Machine-learning estimates, not calculations

crystal; symmetry; system; method; remark; result
diamond (C); -; interstitial vanadium atom adjacent to O on a lattice site; ML-predicted HSE06 hybrid DFT; shallow levels aren't counted; donor level (+/0) above Ev 2.69 eV
2H-MoS2; -; O_i-P_S pair; surrogate HSE06 hybrid DFT; shallow levels aren't counted; donor level (+/0) above Ev 0.06 eV
3C-SiC; F-43m; F on Si's site next to Sn on C's site; ML-predicted HSE06 hybrid DFT; shallow levels aren't counted; donor level (+/0) above Ev 1.65 eV
zinc-blende GaAs; -; Se_As-Ba_Ga pair; ML-HSE06 hybrid DFT; shallow levels aren't counted; donor level (+/0) above Ev 0.07 eV
HfO2; Pca21; Nb on Hf's site next to Ti on Hf's site; estimated HSE06 hybrid DFT; shallow levels aren't counted; donor level (+/0) above Ev 3.58 eV
ZrHfO4; Pc; Te_O-Ga_Hf pair, chemically ordered alloy; ML-predicted HSE06 hybrid DFT; shallow levels aren't counted; transition level (+/-) above Ev 2.27 eV
alpha-Al2O3; R-3c; Cl on O's site next to Li on Al's site; surrogate HSE06 hybrid DFT; shallow levels aren't counted; acceptor level (0/-) above Ev 1.36 eV
monoclinic Ga2O3; -; Nb_Ga-Li_Ga pair; estimated HSE06 hybrid DFT; shallow levels aren't counted; donor level (+/0) above Ev 0.88 eV
tetragonal GeO2; -; Fe_i-F_i pair; ML-estimated HSE06 hybrid DFT; shallow levels aren't counted; triple donor level (3+/2+) above Ev 0.16 eV
sphalerite ZnTe; -; S_Te-C_Zn pair; ML-predicted HSE06 hybrid DFT; shallow levels aren't counted; transition level (0/2-) above Ev 1.85 eV
wurtzite GaN; -; Sr_Ga-Na_Ga pair; surrogate HSE06 hybrid DFT; shallow levels aren't counted; double acceptor level (-/2-) above Ev 1.22 eV
beta-Si3N4; -; S_N-O_N pair; ML-estimated HSE06 hybrid DFT; shallow levels aren't counted; transition level (0/2-) above Ev 4.53 eV
zinc-blende InP; -; Zn_In-F_P pair; ML-HSE06 hybrid DFT; shallow levels aren't counted; transition level (+/-) above Ev 1.33 eV
rock-salt MgO; -; Co_i-Li_Mg pair; ML-estimated HSE06 hybrid DFT; shallow levels aren't counted; double acceptor level (-/2-) above Ev 6.52 eV
low quartz (SiO2); -; N_i-C_i pair; ML-HSE06 hybrid DFT; shallow levels aren't counted; donor level (+/0) above Ev 4.09 eV
monoclinic ZrO2; P21/c; V_O-As_O pair; surrogate HSE06 hybrid DFT; shallow levels aren't counted; double acceptor level (-/2-) above Ev 5.15 eV